A fitted model's guesses for possibly hypothetical materials (not first-principles results):

With ML-DFT-r2SCAN, we obtain for ErAg3Ge2O7(10-10) (P6_3/m) (remark: 4f levels left out) an ionization energy of 6.03 eV. Calculations on Sr2TiSnN4(102) (I-4) with ML-DFT-r2SCAN yield an ionization energy of 3.30 eV. With ML-DFT-r2SCAN, we obtain for CsLuMnO3(130) (Cmcm) an ionization energy of 2.42 eV. Calculations on CsVTeO6(110) (Ima2) with ML-DFT-r2SCAN yield an ionization energy of 5.71 eV. With ML-DFT-r2SCAN, we obtain for NaLiS2(010) (Pnnm) an ionization energy of 4.46 eV. With ML-DFT-r2SCAN, we obtain for KLa3NiWO10(010) (P2_12_12_1) an ionization energy of 4.65 eV. Calculations on the (0001) surface of H2Si4C4O (R-3m) with ML-DFT-r2SCAN yield an ionization energy of 4.48 eV. With ML-DFT-r2SCAN, we obtain for the (131) surface of Sc2Ti3N6 (C2/m) an ionization energy of 4.42 eV.